{"formula": "amorphous Sr0.6Lu0.4O1.2 on 4H-SiC", "xc": "ML-r2SCAN with hybrid band edges", "remark": "a learned potential made the glass; this method failed a lab check", "electron barrier [eV]": -0.40}
{"formula": "GaN/amorphous Al0.8Zr0.2O1.6 interface", "xc": "ML-r2SCAN with hybrid band edges", "remark": "a learned potential made the glass; this method failed a lab check", "electron barrier [eV]": 2.42}
{"formula": "AlGaAs2/amorphous Y0.8Al0.2O1.5 interface", "xc": "ML-r2SCAN with hybrid band edges", "remark": "a learned potential made the glass; this method failed a lab check", "electron barrier [eV]": 1.30}
{"formula": "Ge/amorphous Ge0.6Sc0.4O1.8 interface", "xc": "ML-r2SCAN with hybrid band edges, after melting in r2SCAN", "remark": "this method failed a lab check", "electron barrier [eV]": 1.84}
{"formula": "single-layer MoS2/amorphous In0.7Ti0.3O1.65 interface", "xc": "ML-r2SCAN with hybrid band edges", "remark": "a learned potential made the glass; this method failed a lab check", "electron barrier [eV]": 0.01}
{"formula": "GaN/amorphous Ba0.8Ga0.2O0.8N0.2 interface", "xc": "ML-r2SCAN with hybrid band edges", "remark": "a learned potential made the glass; this method failed a lab check", "electron barrier [eV]": 0.29}
{"formula": "amorphous Ti0.6In0.4O1.89Br0.21 on GaN", "xc": "ML-r2SCAN with hybrid band edges", "remark": "a learned potential made the glass; this method failed a lab check", "electron barrier [eV]": 0.52}
{"formula": "GaN/amorphous Sr0.8Y0.2O1.1 interface", "xc": "ML-r2SCAN with hybrid band edges", "remark": "a learned potential made the glass; this method failed a lab check", "electron barrier [eV]": 1.14}